Predictions of a model fitted to DFT for known or invented materials (not calculations)

ML-r2SCAN+rVV10 predicts that bilayer NbIrS4 (remark: this method failed a lab check) has a work of separation of 0.35 J/m². ML-r2SCAN+rVV10 gives Sr2HOCl (P3m1) an average electron effective mass of 0.9 m_e. ML-r2SCAN+rVV10 predicts that amorphous Si50H12C14N24 at 2.523 g/cm³ (remark: a learned potential made the glass) has a Young's modulus of elasticity of 174 GPa. ML-r2SCAN with hybrid band edges predicts that a-Ti₂Y₂O₇ in contact with InP (remark: a learned potential made the glass; this method failed a lab check) has a conduction-band offset (insulator minus the semiconductor) of 1.9 eV. ML-HSE06 + spin-orbit coupling predicts that Al0.6875Ga0.3125As/In0.375Al0.625As0.25P0.75 on GaAs(001) (remark: this method failed a lab check) has a conduction-band offset (second layer minus the first layer) of -0.2 eV. ML-DFT (r2SCAN) gives crystalline ZrWC2 on amorphous Al2O3 (remark: a learned potential made the glass; this method failed a lab check) a metal gate effective work function of 3.9 eV. ML-r2SCAN+rVV10 predicts that amorphous Fe14Sn59S27 (remark: a learned potential made the glass) has a Young's modulus of elasticity of 42 GPa. ML-DFT (r2SCAN) gives CdCs₂GeS₄ (No. 29) an estimated VBM–CBM gap of 3.0 eV.